Predictions of a model fitted to DFT for possibly hypothetical materials (not calculations):

ML-r2SCAN+rVV10 with HSE06 band edges run on Bi(0001) on SiO2(100) (rutile structure) finished: Schottky barrier height for electrons = 2.01 eV
ML-r2SCAN+rVV10 with HSE06 band edges run on interface between Al3Sc(111) and CaSnO3(001) (orthorhombic perovskite structure) finished: Schottky barrier height for electrons = 0.19 eV
ML-r2SCAN+rVV10 with HSE06 band edges run on Be(0001) on CaO(001) (rock salt structure) finished: Schottky barrier height for electrons = 3.66 eV
ML-r2SCAN+rVV10 with HSE06 band edges run on Cr(110) on La2SiO5(100) (X1 oxyorthosilicate structure) finished: Schottky barrier height for electrons = 2.02 eV
ML-r2SCAN+rVV10 with HSE06 band edges run on interface between Cr(110) and Ga2O3(0001) (corundum structure) finished: Schottky barrier height for electrons = 1.03 eV
ML-r2SCAN+rVV10 with HSE06 band edges run on interface between Ni(111) and C(001) (diamond structure) finished: Schottky barrier height for electrons = 4.44 eV
ML-r2SCAN+rVV10 with HSE06 band edges run on interface between Ag(111) and Ca-terminated CaZrO3(010) (orthorhombic perovskite structure) finished: Schottky barrier height for electrons = 2.54 eV
ML-r2SCAN+rVV10 with HSE06 band edges run on interface between Y(0001) and Li2SiO3(100) (lithium metasilicate structure) finished: Schottky barrier height for electrons = 1.50 eV
ML-r2SCAN+rVV10 with HSE06 band edges run on interface between Zn(0001) and YVO4(110) (zircon structure) finished: Schottky barrier height for electrons = 0.31 eV
ML-r2SCAN+rVV10 with HSE06 band edges run on interface between K(110) and MgTiO3(10−14) (ilmenite structure) finished: Schottky barrier height for electrons = 0.47 eV
ML-r2SCAN+rVV10 with HSE06 band edges run on interface between Rh(001) and LaInO3(001) (orthorhombic perovskite structure) finished: Schottky barrier height for electrons = 1.77 eV
ML-r2SCAN+rVV10 with HSE06 band edges run on Ru(0001) on CaF2(110) (fluorite structure) finished: Schottky barrier height for electrons = 4.32 eV
ML-r2SCAN+rVV10 with HSE06 band edges run on Y(0001) on LaInO3(100) (orthorhombic perovskite structure) finished: Schottky barrier height for electrons = 0.58 eV
ML-r2SCAN+rVV10 with HSE06 band edges run on interface between Sn(100) and BaSO4(001) (baryte structure) finished: Schottky barrier height for electrons = 4.18 eV
ML-r2SCAN+rVV10 with HSE06 band edges run on interface between Pt3Sn(111) and HfSiO4(100) (zircon structure) finished: Schottky barrier height for electrons = 3.18 eV
ML-r2SCAN+rVV10 with HSE06 band edges run on interface between Ag(111) and Y2O3(110) (bixbyite structure) finished: Schottky barrier height for electrons = 2.78 eV
ML-r2SCAN+rVV10 with HSE06 band edges run on interface between Pd(001) and TiO2-terminated SrTiO3(001) (cubic perovskite structure) finished: Schottky barrier height for electrons = 0.77 eV
ML-r2SCAN+rVV10 with HSE06 band edges run on interface between Ir(001) and Al2SiO5(001) (andalusite structure) finished: Schottky barrier height for electrons = 4.08 eV
ML-r2SCAN+rVV10 with HSE06 band edges run on interface between Ir(001) and YAlO3(001) (orthorhombic perovskite structure) finished: Schottky barrier height for electrons = 3.99 eV
ML-r2SCAN+rVV10 with HSE06 band edges run on interface between Ta(110) and BaSO4(100) (baryte structure) finished: Schottky barrier height for electrons = 2.74 eV
ML-r2SCAN+rVV10 with HSE06 band edges run on interface between Ta(110) and GaN(11−20) (wurtzite structure) finished: Schottky barrier height for electrons = 0.89 eV
ML-r2SCAN+rVV10 with HSE06 band edges run on interface between Ga(010) and SnO2-terminated BaSnO3(001) (cubic perovskite structure) finished: Schottky barrier height for electrons = -0.29 eV
ML-r2SCAN+rVV10 with HSE06 band edges run on interface between Ni(111) and LiCl(001) (rock salt structure) finished: Schottky barrier height for electrons = 3.82 eV
ML-r2SCAN+rVV10 with HSE06 band edges run on interface between Sn(100) and BaO-terminated BaSnO3(001) (cubic perovskite structure) finished: Schottky barrier height for electrons = -0.44 eV